{"compound": "GaVZr", "space_group": "I4/mmm", "system": "V/Zr site exchange, charge: 0", "method": "ML-DFT (r2SCAN)", "formation energy of a close antisite pair [eV]": 1.5}
{"compound": "Au2Bi3", "space_group": "P63/mmc", "system": "(10-11) surface", "method": "ML-DFT (r2SCAN)", "electron work function [eV]": 4.3}
{"compound": "SnYF₇", "space_group": "Cm", "method": "ML-DFT (r2SCAN)", "estimated energy gap [eV]": 5.8}
{"compound": "Y3GaO6", "space_group": "P-62m", "method": "ML-DFT-PBEsol", "incompressibility [GPa]": 152}
{"compound": "Ba₄LiSb₃O₁₂", "space_group": "Im-3m", "method": "ML-DFT (r2SCAN)", "direction-averaged coefficient of linear thermal expansion (CLTE) at room temperature [10⁻⁶/K]": 14}
{"compound": "BaₓPb₁₋ₓTiO₃ (x = 0.5)/KTaₓNb₁₋ₓO₃ (x = 0.5) interface on LaScO₃(001)", "method": "an ML model of a dielectric-dependent hybrid with spin–orbit coupling", "remark": "this method failed a lab check", "conduction band offset ΔEc (positive if lower in Ba₀.₅Pb₀.₅TiO₃) [eV]": -0.1}
{"compound": "NiAl(110) bonded to Mo₂N(101)", "method": "ML-r2SCAN+rVV10", "remark": "this method failed a lab check", "interfacial work of separation [J m⁻²]": 3.1}
{"compound": "amorphous Si17Sb14Ge6Se53S10", "method": "ML-r2SCAN+D3", "remark": "a learned potential made the glass", "per-atom formation energy [eV atom⁻¹]": -0.3}